Surrogate-model predictions for materials that may not exist.

With ML-r²SCAN shifted to the HSE06 gap, we obtain for CaScGaO<sub>4</sub> (I4mm) a refractive index at 589 nm of 2.0.
Calculations on tribromoborane (P6<sub>3</sub>/m) with ML-r²SCAN+rVV10 shifted to the HSE06 gap yield a refractive index at 589 nm of 1.8.
Calculations on PdHf<sub>3</sub>O<sub>9</sub> (C2/c) with ML-r²SCAN shifted to the HSE06 gap yield a refractive index at 589 nm of 2.7.
Calculations on CaScGaSnO6 (R-3) with ML-r²SCAN shifted to the HSE06 gap yield a refractive index at 589 nm of 1.9.
With ML-r²SCAN+rVV10 shifted to the HSE06 gap, we obtain for C20H16 (P-1) a refractive index at 589 nm of 2.0.
Calculations on C<sub>7</sub>H<sub>5</sub>LaO<sub>7</sub>S (P-1) with ML-r²SCAN+rVV10 shifted to the HSE06 gap yield a refractive index at 589 nm of 1.8.
With ML-r²SCAN+rVV10 shifted to the HSE06 gap, we obtain for C<sub>14</sub>H<sub>42</sub>CdN<sub>4</sub>O<sub>16</sub> (P1) a refractive index at 589 nm of 1.6.
With ML-r²SCAN shifted to the HSE06 gap, we obtain for Er<sub>2</sub>O<sub>2</sub>(HfN<sub>2</sub>) (P-3m1) a refractive index at 589 nm of 2.4.